Approximate values from a learned model for possibly hypothetical materials (not simulated directly):

Calculations on SnPtF8 [P4/nbm] with ML-r2SCAN yield a predicted least direct gap slope with log volume of -1.36 eV.

Calculations on Ru(0001) on IrO2(100) (rutile structure) with ML-r2SCAN+rVV10 yield a spacing of 1.62 Å.